Properties predicted by machine learning for real and hypothetical materials (not simulated directly).

According to ML-r2SCAN meta-GGA, CdMg3Se4 (C2221) has a largest longitudinal d of 5.8 pC/N.